Neither calculated nor measured, every value below is a machine-learned model's estimate of what the named method would find. Some random noise has been added.

For the interface between Ag (001) and Ta-terminated ε-TaN-type TaN (0001) containing 0.60 ML of fluorine (remark: not checked against measurements), the estimated DFT (r2SCAN) relaxed work of adhesion is 0.4 J m⁻².
Density functional theory with estimated DFT (r2SCAN) puts the interfacial segregation energy (energy at the preferred interface site, taking the semiconductor interior as zero) for an interstitial chromium atom at the interface of YPd₃ (relaxed from COD 1522384) on Ge (001) (remark: an idealized interface) at -1.1 eV.
The table lists the estimated DFT (r2SCAN) interface segregation energy (lowest-energy interface site minus semiconductor bulk site) for interstitial molybdenum at the interface between W and Si (110) (remark: an idealized interface) as -1.34 eV.
Property: pair binding energy (positive if bound) for neutral pair from neutral constituents; system: vanadium at the Ge position paired with Sn at the Si position in zinc-blende Si<sub>0.5</sub>Ge<sub>0.5</sub> (ordered alloy phase); estimated hybrid DFT (HSE06) value: 0.5 eV.
System: interstitial Li next to interstitial Ni in zinc-blende SiGe (F-43m, an ordered alloy); functional: estimated hybrid DFT (HSE06); binding energy Eb (energy cost of separating the pair) for neutral defects: 0.98 eV.
The estimated hybrid DFT (HSE06) prediction for the binding energy (positive if they attract) (between neutral defects) of the hafnium–silver complex (Hf_i–Ag_i) in diamond (C) is 4.8 eV.
Density functional theory with estimated DFT (r2SCAN) puts the segregation energy per atom (most stable interface position minus a position inside the semiconductor) for carbon on a host lattice site located at the SiGe (110)/Ni boundary (remark: an idealized interface) at -0.5 eV.
For a cluster of one N substituted next to a vacancy in silicon-I after capturing one niobium atom in an interstitial position, the estimated hybrid DFT (HSE06) incremental binding energy (separate cluster and interstitial minus the combined complex, all neutral) is about 3.22 eV.
As for the Re (0001)-on-tetragonal zirconia-type HfO₂ (101) interface carrying nitrogen at an areal density of 8.9 nm^-2 (remark: this method failed a lab check: a work of adhesion's change between two substrates), the relaxed separation work with estimated r2SCAN+rVV10 comes out at about 1.2 J m⁻².
Checked the estimated r2SCAN+rVV10 work of separation after relaxation for SnO₂ (101) coated with Ag (001), with a sheet density of 9.8e14 nitrogen atoms per cm² at the boundary (remark: this method failed a lab check: a work of adhesion's change between two substrates) and got 0.4 J m⁻².
Property: binding energy (positive if they attract) (between neutral defects); system: substitutional Be paired with substitutional Se in diamond (C); estimated hybrid DFT (HSE06) value: 6.9 eV.
Next is the scandium interstitial at an interface site in the VSi₂ (CrSi2 type)/Ge (111) stack (remark: an idealized interface), where estimated DFT (r2SCAN) puts the interface segregation energy (referenced to the dopant inside the semiconductor, negative if the best interface site attracts it) at about -1.89 eV.
Estimated DFT (r2SCAN) segregation energy for an interface between Mo₃Si and Ge (111) containing an interstitial palladium atom (remark: an idealized interface): -2.30 eV.
The estimated DFT (r2SCAN) value of the dopant segregation energy for an interface between Zr₅Si₃ (Mn5Si3 type) and Si (111) containing an extra vanadium atom between lattice sites (remark: an idealized interface) is about -3.4 eV.
For the binding energy of the complex (positive if bound) for neutral pair from neutral constituents of Si on Al's site next to interstitial Ni in theta-Al2O3 (C2/m), estimated hybrid DFT (HSE06) yields about 0.5 eV.
